Approximate values from a learned model for possibly hypothetical materials

[ML-r2SCAN meta-GGA] rhombohedral In₃₁GaO₄₈ (space group R3): hole effective mass = 7.3 mₑ
[ML-r²SCAN+rVV10] orthorhombic Fr₂NaSb (space group Cmcm): hole effective mass = 2.02 mₑ
[ML-r2SCAN meta-GGA] K2PuF6 (space group Immm): hole effective mass = 27.5 mₑ
[ML-r²SCAN+rVV10] Ca2C2S4N5 (space group P-4): hole effective mass = 7.8 mₑ
[ML-r²SCAN+rVV10] monoclinic C₄H₆ClN₃Zn (space group P2₁/c): hole effective mass = 7.4 mₑ
[ML-r²SCAN+rVV10] triclinic CdTa₂F₁₂ (space group P1̄): hole effective mass = 20.0 mₑ
[ML-r2SCAN meta-GGA] orthorhombic Ba₃Y₂H₂Se₅ (space group Imm2): hole effective mass = 1.07 mₑ
[ML-r²SCAN+U] trigonal Tl₃CdNi₂F₉ (space group P3̄m1): hole effective mass = 2.88 mₑ
[ML-r²SCAN+rVV10] triclinic Cs₃Cu₂SnIBr₂Cl₄ (space group P1̄): hole effective mass = 1.87 mₑ
[ML-r2SCAN meta-GGA] rhombohedral Li₂Pb(CO₃)₂ (space group R3̄): hole effective mass = 3.7 mₑ
[ML-r²SCAN+rVV10] orthorhombic CaLa₂S₄ (space group Pnma): hole effective mass = 1.38 mₑ
[ML-r²SCAN+rVV10] triclinic C₂₂Br₂₈MgN₂Sb₁₀ (space group P1̄): hole effective mass = 4.6 mₑ
[ML-r²SCAN+rVV10, without spin-orbit coupling, averaged at 300 K, over all directions] triclinic Mg₈Hg₂TeSO₁₁ (space group P1̄): ⟨m_h*⟩ = 1.21 mₑ
[ML-r²SCAN+U] Sr2NiTeO6 (space group I4/m): hole effective mass = 1.76 mₑ
[ML-r2SCAN meta-GGA] monoclinic NdAuS₂ (space group P2₁/c): hole effective mass = 0.64 mₑ
[ML-r2SCAN meta-GGA] orthorhombic MgWO₄ (space group Cmmm): hole effective mass = 2.00 mₑ